Output of a DFT surrogate (not simulated directly):

ML-r2SCAN run on lithium gold bromide (LiAuBr4) [C2/c] finished: hole mass = 2.5 m0
ML-r2SCAN run on LiSiC2 [Pccm] finished: hole mass = 0.8 m0
ML-r2SCAN run on ytterbium strontium oxide (Yb2Sr2O5) [Pna21] finished: hole mass = 7 m0
ML-r2SCAN+rVV10 run on Mg2Tl6ZnCl12 [P21] finished: hole mass = 1.7 m0
ML-r2SCAN+rVV10 run on Ba2LaAlSe5 [P1] finished: hole mass = 1.1 m0
ML-r2SCAN+rVV10 run on SrCaS2 [P63cm] finished: hole mass = 0.9 m0
ML-r2SCAN+rVV10 run on BaLaGaS4 [P21/m] finished: hole mass = 0.7 m0
ML-r2SCAN run on Si3PH9 [P21/c] finished: hole mass = 2.8 m0
ML-r2SCAN+U run on lanthanum yttrium molybdenum oxide (LaYMo2O8) [I-4] finished: hole mass = 5 m0
ML-r2SCAN+U run on calcium silver cobalt fluoride (CaAg2CoF6) [P21/c] finished: hole mass = 15 m0
ML-r2SCAN+rVV10 run on PaI2Cl2 [Cmmm] finished: hole mass = 13 m0
ML-r2SCAN, averaged at 300 K, over all directions run on Li2Se [P21/m] finished: avg. mh* = 0.9 m0
ML-r2SCAN+U run on AgNi2F6 [P-1] finished: hole mass = 5 m0
ML-r2SCAN run on lanthanum oxynitrate [R32] finished: hole mass = 2.8 m0
ML-r2SCAN+rVV10 run on AlGe2Sb [I-42d] finished: hole mass = 0.27 m0
ML-r2SCAN+rVV10 run on Rb3KTl2Cl6 [C2/m] finished: hole mass = 6 m0
ML-r2SCAN run on Cd3(OH)2F4 [Pnnm] finished: hole mass = 4 m0
ML-r2SCAN+U run on Ni3In2Nb(PO4)6 [P1] finished: hole mass = 11 m0
ML-r2SCAN run on calcium peroxide [Pnma] finished: hole mass = 1.9 m0
ML-r2SCAN run on Cu3W2O8(OH)2 [P-1] finished: hole mass = 10 m0
ML-r2SCAN+rVV10 run on TlInGe2Te2O2 [C2/m] finished: hole mass = 0.5 m0
ML-r2SCAN+U run on scandium aluminum iron oxide (Sc12Al3FeO24) [I4mm] finished: hole mass = 6 m0
ML-r2SCAN+rVV10 run on silver potassium rhodium chloride (Ag2KRhCl6) [P1] finished: hole mass = 3 m0
ML-r2SCAN run on AgZnPO4 [Fdd2] finished: hole mass = 6 m0
ML-r2SCAN run on CuBi2SbAsO9 [P21] finished: hole mass = 7 m0
ML-r2SCAN run on CsK2HfVO6 [P21212] finished: hole mass = 7 m0
ML-r2SCAN+rVV10 run on C12H12Br3N2Sb [P-1] finished: hole mass = 5 m0
ML-r2SCAN+rVV10 run on CsRbTlBr3 [P21/m] finished: hole mass = 6 m0
ML-r2SCAN+rVV10 run on C10H8AgPtN5O8 [P-1] finished: hole mass = 9 m0
ML-r2SCAN run on Sr6Nb2O11 [P1] finished: hole mass = 11 m0
ML-r2SCAN+U run on MnMoO4 [Pnma] finished: hole mass = 6 m0
ML-r2SCAN+rVV10 run on Rb3MnV3Ge5Br24 [P21] finished: hole mass = 7 m0